A fitted model's guesses for real and hypothetical materials (not first-principles results)

With ML-hybrid DFT (HSE06), we obtain for SbO2F in Ima2, orthorhombic an electronic contribution to the dielectric constant of 3.3.
With ML-r2SCAN+U and HSE06, we obtain for Zn3BiScO6 in R3m an electronic contribution to the dielectric constant of 4.4.
Calculations on AlDyO3 in P63/mmc, hexagonal with ML-DFT (r2SCAN) yield an electronic contribution to the dielectric constant of 3.6.
Calculations on Y2S3O12 in C2/c, monoclinic with ML-DFT (r2SCAN) yield a r2SCAN electronic dielectric constant of 2.7.
Calculations on triple perovskite Nb2NiBa3O9 with ML-r2SCAN+U and HSE06 yield an electronic contribution to the dielectric constant of 4.6.
Calculations on HgGaAlGeAs4 in P-421m with ML-DFT (r2SCAN) yield a r2SCAN electronic dielectric constant of 14.
With ML-hybrid DFT (HSE06), we obtain for SrSi4O9 in P321 an electronic contribution to the dielectric constant of 2.8.
Calculations on Sr7H12Cl2 in P-6 with ML-hybrid DFT (HSE06) yield an electronic contribution to the dielectric constant of 3.6.
With ML-DFT (r2SCAN), we obtain for SrTi(PO4)2 in Cmc21 an electronic contribution to the dielectric constant of 3.3.
Calculations on ErLiGeO4 in Pnma, orthorhombic with ML-hybrid DFT (HSE06) yield an electronic contribution to the dielectric constant of 3.1.
With ML-DFT (r2SCAN), we obtain for Tl4Ca3F10 in I4/mmm an electronic contribution to the dielectric constant of 2.9.
With ML-r2SCAN and r2SCAN+rVV10, we obtain for Zn3Te2Se in Cc an electronic contribution to the dielectric constant of 7.4.
Calculations on VSnTlF6 in P1, triclinic with ML-hybrid DFT (HSE06) yield an electronic contribution to the dielectric constant of 2.9.
Calculations on CrMn2F6 in P42/mnm, tetragonal with ML-hybrid DFT (HSE06) yield an electronic contribution to the dielectric constant of 2.3.
Calculations on BeHf2N2F4 in Pmmn, orthorhombic with ML-DFT (r2SCAN) yield a r2SCAN electronic dielectric constant of 3.9.
Calculations on TaPdBaKO6 in P2/m, monoclinic with ML-DFT (r2SCAN) yield an electronic contribution to the dielectric constant of 7.5.
Calculations on V4Ni2O9 in Cc, monoclinic with ML-hybrid DFT (HSE06) yield an electronic contribution to the dielectric constant of 6.9.
Calculations on Si6SH3 in Cmc21, orthorhombic with ML-HSEsol yield an electronic contribution to the dielectric constant of 6.7.
With ML-DFT (r2SCAN), we obtain for In10Si7Ag8Te4O28 in I-4 an electronic contribution to the dielectric constant of 5.1.
With ML-hybrid DFT (HSE06), we obtain for Zr3GeO8 in I-42m, tetragonal an electronic contribution to the dielectric constant of 4.5.
With ML-DFT (r2SCAN), we obtain for Bi3AcSbAs3O16 in I-4, tetragonal an electronic contribution to the dielectric constant of 4.5.
With ML-hybrid DFT (HSE06), we obtain for CdCaTe2 in P-4m2, tetragonal an electronic contribution to the dielectric constant of 5.3.
Calculations on Sr2ZnN2 in I4/mmm, tetragonal with ML-r2SCANh yield an electronic contribution to the dielectric constant of 5.2.
With ML-r2SCAN and r2SCAN+rVV10, we obtain for Bi2AcNa3Se6 in C2/m, monoclinic an electronic contribution to the dielectric constant of 7.6.